Estimates for ideal, clean interfaces

| Formula | Functional | Remark | W_sep [J/m2] |
|---|---|---|---|
| body-centered tetragonal In(101) on top of cubic Li2S(111) | estimated r²SCAN+rVV10 | this method failed a lab check: work of separation | 0.39 |